Estimates, from a fitted model

# ML-estimated volume per atom [Å^3]; ML-estimated formation enthalpy [eV/atom]; ML-estimated bulk modulus [gigapascals]; ML-estimated linear thermal expansion coefficient [10⁻⁶/K]
La<sub>2</sub>Er<sub>10</sub>B<sub>4</sub>Br<sub>23</sub> 28 -1.8 26.1 22.5
Sr<sub>3</sub>Cr<sub>4</sub>Ge<sub>3</sub>Sb<sub>2</sub>O<sub>20</sub> 13.0 -2.3 98 8.1
Ca4SnP4 24 -1.1 53 13.1
EuAl<sub>4</sub>Sb<sub>12</sub> 28 -0.30 45.1 12.4
NdZn<sub>2</sub>Si<sub>2</sub> (space group Fddd) 18.3 -0.48 83 13.8
La<sub>2</sub>Ba<sub>3</sub>Rh<sub>4</sub>O<sub>12</sub> 13.9 -2.3 130 10.8
Ba<sub>2</sub>BiAu 36 -0.9 32.5 23.3
BH<sub>4</sub>Si<sub>6</sub>ClO<sub>2</sub> 16.2 -0.65 24.5 15.0